Predictions of a model fitted to DFT.

According to ML-DFT (r2SCAN), ZrOTe (P4/nmm) has a hole effective mass in the ab plane of 0.3 m₀.

At the ML-r2SCAN+U level, Fe2AlInO6 (R3, no. 146) shows a hole effective mass in the ab plane of 3 m₀.